Estimates for ideal, clean interfaces

Formula, Theory, Remark, Ideal work of separation [J/m^2]
film of hexagonal Na3As (0001) on cubic TiCoSb (110), estimated r2SCAN+rVV10, -, 0.95
film of B2 TiRe (110) on NaTl-type LiGa (110), estimated r2SCAN+rVV10, -, 3.52
film of NiAs-type RhTe (10-10) on C49 ZrSi2 (010), estimated r2SCAN+rVV10, -, 2.07
film of hexagonal YCu5 (10-10) on tetragonal Zr5Te4 (110), estimated r2SCAN+rVV10, -, 1.61
film of tetragonal TiAl3 (112) on stannite Ag2ZnSnS4 (103), estimated r2SCAN+rVV10, this method failed a lab check: work of separation, 1.86
film of tetragonal InBi (001) on β-Lu2Si2O7 (010), estimated r2SCAN+rVV10, this method failed a lab check: work of separation, 0.52
film of cubic PdCu3 (110) on cubic MgPd (110), estimated r2SCAN+rVV10, -, 2.97
film of hexagonal Ru (10-11) on monoclinic BiO2 (100), estimated r2SCAN+rVV10, this method failed a lab check: work of separation, 1.78
P4/mbm RbAlF4(100) on 6H SiC(0001)B, estimated r2SCAN+rVV10, -, 1.09
film of hexagonal HfB2 (0001) on orthorhombic Ta5B6 (010), estimated r2SCAN+rVV10, -, 6.25
film of rock-salt ThP (100) on orthorhombic SiSe2 (110), estimated r2SCAN+rVV10, this method failed a lab check: work of separation, 0.47
Pbcn V2C(110) on R-3c GaF3(10-14), estimated r2SCAN+rVV10, this method failed a lab check: work of separation, 3.01
film of c-BN (110) on cubic La2Hf2O7 (110), estimated r2SCAN+rVV10, -, 1.21
film of rhombohedral RbTmO2 (10-14) on trigonal HfSe2 (0001), estimated r2SCAN+rVV10, -, 0.42
film of kagome CoSn (10-10) on cubic KCl (100), estimated r2SCAN+rVV10, this method failed a lab check: work of separation, 0.37
film of cubic Rb3AuO (100) on tetragonal K2HgO2 (001), estimated r2SCAN+rVV10, -, 0.37
R-3m RbYS2(0001) on I4/m Ga2Te5(100), estimated r2SCAN+rVV10, -, 0.29
Pm-3m MgPd(110) on Pm-3m TbZn(110), estimated r2SCAN+rVV10, -, 2.28
Cmcm CaAg(001) on Fd-3m TiW(110) [bcc (110)], estimated r2SCAN+rVV10, -, 2.22
Im-3m Mo(100) on P-3m1 SrMg2As2(0001), estimated r2SCAN+rVV10, this method failed a lab check: work of separation, 2.32
film of orthorhombic NiSi (001) on tetragonal HfH2 (112), estimated r2SCAN+rVV10, -, 3.68
Fm-3m Pt(100) on Fm-3m Ir2P(110), estimated r2SCAN+rVV10, -, 4.22
film of cubic TbHg (100) on L12 NbRh3 (100), estimated r2SCAN+rVV10, -, 3.95
film of tetragonal Nb3Si2 (110) on tetragonal Y2BiO2 (101), estimated r2SCAN+rVV10, -, 2.07